Q: What does ML-hybrid DFT (HSE06) give for EuPb3Ge12O16 [No. 174]?
A: The estimated E_g is 1.39 eV.

Q: What does ML-hybrid DFT (HSE06) give for LiRbBrCl [No. 63]?
A: The estimated E_g is 5.94 eV.

Task: estimate the ML-hybrid DFT (HSE06) result for ErCl3O12 [No. 176] (remark: 4f levels left out).
Answer: estimated E_g 7.51 eV

Task: estimate the ML-HSEsol result for SrBi2O4 [C2/m].
Answer: estimated E_g 3.64 eV

Task: estimate the ML-hybrid DFT (HSE06) result for Al3MgSiP5 [No. 20].
Answer: estimated E_g 2.25 eV

Task: estimate the ML-hybrid DFT (HSE06) result for HfGeSb6Te12 [No. 119].
Answer: estimated E_g 0.66 eV

Task: estimate the ML-G0W0 with spin-orbit coupling result for Al2Sc2Sb3As [No. 121].
Answer: estimated E_g 1.13 eV

Q: What does ML-hybrid DFT (HSE06) give for CuNi2AsO6 [P1]?
A: The estimated E_g is 1.79 eV.

Task: estimate the ML-hybrid DFT (HSE06) result for AlLiSi3O8 [No. 2].
Answer: estimated E_g 7.04 eV

Task: estimate the ML-hybrid DFT (HSE06) result for MnPuSr2O6 [No. 12].
Answer: estimated E_g 1.77 eV

Task: estimate the ML-hybrid DFT (HSE06) result for C14H16F5N3O [No. 2].
Answer: estimated E_g 4.49 eV

Task: estimate the ML-hybrid DFT (HSE06) result for AlScFe2Y4S12 [No. 15].
Answer: estimated E_g 2.02 eV

Q: What does ML-QSGW give for NH4RbBa2F6 [Pmn21]?
A: The estimated E_g is 10.72 eV.

Task: estimate the ML-hybrid DFT (HSE06) result for NbLiO3 [No. 33].
Answer: estimated E_g 4.69 eV

Task: estimate the ML-G0W0 with spin-orbit coupling result for In16Sc15SbO48 [No. 146].
Answer: estimated E_g 3.19 eV

Task: estimate the ML-hybrid DFT (HSE06) result for CdNaKTe2 [No. 2].
Answer: estimated E_g 2.31 eV

Task: estimate the ML-hybrid DFT (HSE06) result for ZnSb2 [Pna21].
Answer: estimated E_g 1.26 eV

Q: What does ML-hybrid DFT (HSE06) give for U2NpBa3O9 [No. 12]?
A: The estimated E_g is 2.06 eV.

Task: estimate the ML-hybrid DFT (HSE06) result for Cu3Nb4CaO12 [No. 204].
Answer: estimated E_g 0.00 eV

Task: estimate the ML-hybrid DFT (HSE06) result for Rh6Na11LiF36 [No. 150].
Answer: estimated E_g 1.88 eV

Task: estimate the ML-hybrid DFT (HSE06) result for HgCuKF6 [No. 149].
Answer: estimated E_g 3.45 eV

Q: What does ML-hybrid DFT (HSE06) give for La2MgAlCu2Pt4 [P4/mmm]?
A: The estimated E_g is 0.00 eV.

Q: What does ML-hybrid DFT (HSE06) give for Ga3Zn3Ir2Rh [No. 189]?
A: The estimated E_g is 0.00 eV.

Q: What does ML-hybrid DFT (HSE06) give for Bi2ZnPdO6 [R3]?
A: The estimated E_g is 2.06 eV.

Q: What does ML-GW (G₀W₀@r²SCAN) give for MgAs2O5 [No. 167]?
A: The estimated E_g is 6.54 eV.

Task: estimate the ML-DD-RSH-CAM with spin-orbit coupling result for CdZn2Si3As6 [I212121].
Answer: estimated E_g 1.67 eV

Task: estimate the ML-hybrid DFT (HSE06) result for Ca5Si2O11C [No. 43].
Answer: estimated E_g 6.46 eV

Task: estimate the ML-hybrid DFT (HSE06) result for SrPb2(BO3)2 [P-3].
Answer: estimated E_g 4.35 eV

Q: What does ML-hybrid DFT (HSE06) give for Ta2Mg2O7 [No. 31]?
A: The estimated E_g is 4.59 eV.

Q: What does ML-hybrid DFT (HSE06) give for Ti3CrAg4S8 [No. 8]?
A: The estimated E_g is 0.50 eV.

Task: estimate the ML-HSE06+D3 result for Na5I4Br [No. 139].
Answer: estimated E_g 4.74 eV

Task: estimate the ML-hybrid DFT (HSE06) result for HfLiRbS3 [No. 63].
Answer: estimated E_g 2.53 eV